At the ML model of a dielectric-dependent hybrid + spin-orbit coupling level, K0.5Na0.5Ta0.75Nb0.25O3/PbSnO3, coherently strained to (001)-oriented PrScO3 (remark: this method failed a lab check) shows a conduction band step from K0.5Na0.5Ta0.75Nb0.25O3 to PbSnO3 of 0.11 eV.

According to ML-r2SCAN+rVV10, the Bi(01-12)/1L-MoSe2 contact has a rigid work of separation of 0.36 J/m².